Formula, Space group, Method, Static dielectric constant
Zr2SeSO8, P-4m2, ML-HSE, 14.6
YZr6Sc6VO25, "P4/n, #85", ML-HSE, 41.8
Cs5SnP3, "C2/c, #15", ML-r2SCANh, 12.3
hafnium pyroarsenate, "R-3, #148", ML-r²SCAN, 8.2
K6Rb8CaF16, "Cmmm, #65", ML-r2SCAN and HSE06, 6.9
RbZnAuS2, Cmme, ML-r²SCAN, 9.7
Ca2BiTaO6, "R3, #146", ML-r²SCAN, 29.1
ScO(PO4), P4/n, ML-r2SCAN+U+rVV10 and HSE06, 8.4
KLaSnS4, "P2_12_12_1, #19", ML-r2SCAN and r2SCAN+rVV10, 10.9
Zn2GeSiSb4, C2, ML-r2SCANh, 15.8
BiTiSbO6, P-31c, ML-r²SCAN, 50.8
Ca3PrTaP4O17, "P-1, #2", ML-r²SCAN, 11.7
RaTiSi2O7, "C2, #5", ML-r²SCAN, 15.2
C12H10CuN4O4, "P2_1/c, #14", ML-HSE, 4.25
Fr3Tl3Fe2Sb2F18, "P6_3/mmc, #194", ML-r2SCAN+U and HSE06, 12.8
Na6Ta2Te4Se3S, "P-1, #2", ML-HSEsol, 7.8